Estimates, from a fitted model

ML-estimated shear modulus μ [GPa]
samarium iron silicide (SmFeSi) 48.7
beryllium phosphide (BeP$_{2}$) 66
Mn(IrB)$_{2}$ 89
intermetallic LaMg$_{8}$Ti$_{3}$ 31.2
intermetallic MnVMo 94
I$_{2}$O$_{7}$ 23.7
strontium dysprosium iron oxide (SrDy$_{2}$Fe$_{2}$O$_{7}$) 75
intermetallic TaCu$_{2}$ 80
Nb2In 71
intermetallic NdGa$_{10}$Fe$_{2}$ 51
intermetallic Ti$_{2}$Ir (Fd-3m, No. 227) 68
BaMn$_{2}$Fe$_{2}$Se$_{4}$S$_{4}$ 17.4
Mg2Si0.44Sn0.55Hg0.001Bi0.009 38.9
Ba$_{0.42}$Ni$_{4}$Sb$_{4.85}$Sn$_{7.15}$ 42.7
CsI$_{3}$Zn (Pm-3m, No. 221) 6.0
TiCu2Se3 25.0
Nd4Hf4BiBrO15 64
Sr2LaSbSe6 21.6
barium calcium ruthenium oxide (Ba$_{1.6}$Ca$_{0.4}$RuO$_{4}$) 51
aluminum gallium antimonide (AlGa$_{2}$Sb$_{3}$) 32.5
intermetallic MnIn 38.9
titanium platinum bromide (Ti$_{0.99}$Pt$_{0.01}$Br$_{0.98}$) 19.8
chromium nitride (Cr$_{3}$N$_{2}$) 149
MgSiTe3 14.7
intermetallic NbCaGa 38.2
Ti$_{2}$NbSbO$_{8}$ 65
dysprosium strontium gallium oxide (Dy$_{2}$SrGa$_{2}$O$_{7}$) 77
intermetallic Ti$_{0.86}$Ga$_{0.14}$ 51
IrBr4 7.9
Ca$_{3}$La$_{2}$Si$_{3}$Te$_{12}$ 15.2
intermetallic V$_{0.6}$W$_{0.4}$ 68
VNO$_{4}$ 15.3